YBiSc₂B₄O₁₂ [#148] by ML-DFT-r2SCAN => hole eff. mass 2.37 m₀
V₂Ga₂H₁₂C₁₅O₁₃ [#166] by ML-r2SCAN+rVV10 => hole eff. mass 12.9 m₀
MgSbS2Br [P1] by ML-r2SCAN+rVV10 => hole eff. mass 1.49 m₀
WBa₂S₅ [#107] by ML-r2SCAN+rVV10 => hole eff. mass 0.88 m₀
SnTePtO₆ [#143] by ML-r2SCAN+rVV10 => hole eff. mass 4.0 m₀
InAgSeS [#9] by ML-r2SCAN+rVV10 => hole eff. mass 0.67 m₀
GeTa₂MoO₁₅As₂ [#13] by ML-DFT-r2SCAN => hole eff. mass 5.6 m₀
Bi2GeSe5 [P21/c] by ML-DFT-r2SCAN => hole eff. mass 1.28 m₀
HgKBr₃ [#12] by ML-r2SCAN+rVV10 => hole eff. mass 2.08 m₀
PbGe₂Br₆ [#205] by ML-r2SCAN+rVV10 => hole eff. mass 2.96 m₀
HfSn3O8 [I-42m] by ML-DFT-r2SCAN => hole eff. mass 3.15 m₀
InGaSrSe₄ [#1] by ML-r2SCAN+rVV10 => hole eff. mass 0.88 m₀
HfIn₂NiO₆ [#146] by ML-r2SCAN+U => hole eff. mass 6.4 m₀
Sr6PbO8 [Fm-3m] by ML-DFT-r2SCAN => hole eff. mass 2.28 m₀
Tc₂AlTe₄I₆ [#90] by ML-r2SCAN+rVV10 => hole eff. mass 4.8 m₀
C11H10F3IN2O3S [P-1] by ML-DFT-r2SCAN => hole eff. mass 10.6 m₀
VCuO₄ [#74] by ML-r2SCAN+U => hole eff. mass 1.87 m₀
Ti2AlGaAs2O12 [P3m1] by ML-r2SCAN+rVV10 => hole eff. mass 2.74 m₀
RbPb2I5 [I4/mcm] by ML-DFT-r2SCAN => hole eff. mass 1.47 m₀
PbSnHfS₄ [#7] by ML-r2SCAN+rVV10 => hole eff. mass 0.66 m₀
GaOF [#59] by ML-r2SCAN+rVV10 => hole eff. mass 1.70 m₀
U2O2F5 [Cmmm] by ML-r2SCAN+U => hole eff. mass 8.3 m₀
HfAg₂Cs₂S₄ [#21] by ML-r2SCAN+rVV10 => hole eff. mass 1.21 m₀
Al₅AgSe₈ [#119] by ML-r2SCAN+rVV10 => hole eff. mass 1.32 m₀
K₂Na₂P₄O₁₂·2H₂O [#2] by ML-DFT-r2SCAN => hole eff. mass 21.9 m₀
LaSbO₄ [#88] by ML-DFT-r2SCAN => hole eff. mass 6.2 m₀
In₂SrBaSe₅ [#36] by ML-DFT-r2SCAN => hole eff. mass 1.14 m₀
SrLu₂O₄ [#12] by ML-DFT-r2SCAN => hole eff. mass 2.50 m₀
LiLa(IO3)4 [P2/m] by ML-r2SCAN+rVV10 => hole eff. mass 4.4 m₀
TaAlBa₂S₆ [#4] by ML-DFT-r2SCAN => hole eff. mass 1.37 m₀
Li₆TeSe₃Br₄ [#1] by ML-DFT-r2SCAN => hole eff. mass 2.35 m₀
K3SnTe3 [P21/c] by ML-r2SCAN+rVV10 => hole eff. mass 1.47 m₀